Estimated by a model fitted to DFT

| compound | symmetry | case | functional | remark | result |
|---|---|---|---|---|---|
| monoclinic HfO₂ | - | Ca_Hf–I_O complex | ML-hybrid DFT (HSE06) | - | binding energy (positive if they attract) (Ca_Hf(-2) + I_O(-1) → Ca_Hf–I_O(-3)) 0.51 eV |
| Si | - | Vac_Si–Mnᵢ complex | ML-estimated hybrid DFT (HSE06) | - | binding energy (positive if they attract) (v_Si(-1) + Mn_i(+1) → v_Si–Mn_i(0)) 2.86 eV |
| ceria (CeO₂) | Fm3̄m, cubic | Al_Ce–Vac_Ce complex | surrogate hybrid DFT (HSE06) | - | binding energy (positive if they attract) (Al_Ce(-1) + v_Ce(-4) → Al_Ce–v_Ce(-5)) 0.29 eV |
| indium phosphide InP | - | Mnᵢ–Naᵢ complex | ML-hybrid DFT (HSE06) | - | binding energy (positive if they attract) (Fermi level at the valence band's top) -0.48 eV |
| gallium nitride GaN | - | Hf_Ga–O_N complex | estimated hybrid DFT (HSE06) | - | binding energy (positive if they attract) (Fermi level at the valence band's top) -0.52 eV |
| β-Ga₂O₃ | - | Li_Ga–Y_Ga complex | ML-estimated hybrid DFT (HSE06) | - | binding energy (positive if they attract) (Li_Ga(0) + Y_Ga(0) → Li_Ga–Y_Ga(0)) 0.57 eV |
| rutile GeO₂ | P4₂/mnm, tetragonal | F_O–Mg_Ge complex | ML-estimated hybrid DFT (HSE06) | shallow levels aren't counted | transition level above valence band (+1/0) 0.53 eV |
| SiC | P63mc | As migration by the vacancy mechanism, 4H, on C's site, paired with a vacancy of C, charge -1 | surrogate DFT (r2SCAN) | - | migration barrier 4.14 eV |
| α-Al₂O₃ | R3̄c, rhombohedral | Si_O–Sr_Al complex | ML-predicted hybrid DFT (HSE06) | - | binding energy (positive if they attract) (Si_O(-2) + Sr_Al(-1) → Si_O–Sr_Al(-3)) -0.25 eV |
| tetragonal rutile SnO₂ | - | Al_Sn–Be_Sn complex | ML-predicted hybrid DFT (HSE06) | shallow levels aren't counted | transition level above valence band (-1/-2) 1.67 eV |
| wurtzite AlN | P63mc | Al on N's site next to In on Al's site | estimated hybrid DFT (HSE06) | shallow levels aren't counted | transition level above valence band (-1/-2) 4.69 eV |
| lanthanum oxide La₂O₃ | P3̄m1, trigonal | Beᵢ diffusion, hexagonal, charge state 0 | ML-estimated DFT (r2SCAN) | - | migration barrier 1.11 eV |